Surrogate-model predictions

Q: What does estimated r2SCAN give for tungsten hopping via vacancies in SiC in P63mc (4H, on Si's site, paired with a vacancy of Si, charge 0)?
A: The rate-limiting migration barrier is 5.1 eV.